Estimated by a model fitted to DFT

{"compound": "alpha-Ge", "system": "Te in place of one Ge atom next to an extra, interstitial Li atom", "method": "ML-predicted HSE06", "remark": "shallow levels aren't counted", "thermodynamic +3/+1 level above the valence band [eV]": 0.44}
{"compound": "4H-SiC", "space_group": "P63mc", "system": "nearest-neighbor pair of a Mn interstitial and interstitial C", "method": "estimated HSE06", "binding energy associated with C_i(0) + Mn_i(0) → C_i–Mn_i(0) [eV]": 2.73}
{"compound": "Hf0.5Zr0.5O2 in hafnia's polar orthorhombic form, with Hf and Zr in alternate (001) planes", "system": "Re at a site normally held by Zr and the V_Zr defect side by side", "method": "ML-predicted HSE06", "remark": "shallow levels aren't counted", "-2/-3 ionization level above the VBM [eV]": 3.6}
{"compound": "monoclinic HfO2", "system": "nearest-neighbor pair of S substituting for O and a K atom occupying a Hf site", "method": "ML-predicted HSE06", "energy released by the reaction K_Hf(-3) + S_O(+2) → K_Hf–S_O(-1) [eV]": 2.75}
{"compound": "wurtzite GaN", "system": "interstitial beryllium beside the gallium vacancy", "method": "ML-HSE06", "remark": "shallow levels aren't counted", "position of the +2/+1 level above the VBM [eV]": 0.02}
{"compound": "bulk 2H-MoS2", "space_group": "P6_3/mmc", "system": "vanadium interstitial migration, q=+1", "method": "ML-estimated DFT (r2SCAN)", "migration barrier [eV]": 1.17}
{"compound": "quartz (SiO2)", "space_group": "P3221", "system": "K_i interstitial beside substitutional yttrium on the silicon sublattice", "method": "ML-HSE06", "Fermi-level-dependent binding energy at the valence band's top [eV]": 0.18}
{"compound": "zinc-blende GaSb", "system": "Ge_Ga–V_Ga pair carrying total charge 0", "method": "ML-r2SCAN", "long-range migration barrier [eV]": 1.59}
{"compound": "w-AlN", "system": "In_Al-Zn_Al complex", "method": "ML-predicted HSE06", "binding energy (positive if they attract) (Fermi level at the conduction band's bottom) [eV]": -0.02}
{"compound": "bixbyite In2O3", "system": "Sn on In's site next to interstitial Be", "method": "ML-predicted HSE06", "complex binding energy for total charge +3 [eV]": -0.72}
{"compound": "monoclinic ZrO2", "system": "extra Be atom between lattice sites and B at a site normally held by Zr side by side", "method": "ML-estimated HSE06", "remark": "shallow levels aren't counted", "CBM-referenced depth of ε(-1/-2) [eV]": 0.18}
{"compound": "sapphire (Al2O3)", "system": "Mo_Al-Y_Al complex", "method": "ML-estimated HSE06", "fixed-charge binding energy for Mo_Al(-2) + Y_Al(0) → Mo_Al–Y_Al(-2) [eV]": 0.59}
{"compound": "β-Ga2O3", "system": "Re occupying one Ga site and the Sb-on-Ga substitution on neighbouring sites", "method": "ML-estimated HSE06", "remark": "shallow levels aren't counted", "transition level below conduction band (+3/+2) [eV]": 1.36}
{"compound": "anatase TiO2", "space_group": "I41/amd", "system": "nearest-neighbour pair of substitutional C on the Ti site and P at a site normally held by O", "method": "estimated HSE06", "binding energy of the complex formed via C_Ti(0) + P_O(+3) → C_Ti–P_O(+3) [eV]": 2.88}
{"compound": "diamond cubic Si", "space_group": "Fd-3m", "system": "extra, interstitial Li atom beside a Co interstitial", "method": "ML-predicted HSE06", "binding energy, neutral complex from neutral partners [eV]": 0.27}